ML estimates for materials that may not exist (not first-principles results)

1. SrTe5O11 (C2/c), (100) surface: ML-RPBE E_ads(N) from RPBE 2.64 eV
2. Pd₁₃Si₂ (palladium silicide) (P1̄, #2), (101̄)-oriented surface: ML-DFT-r2SCAN workfunction 4.82 eV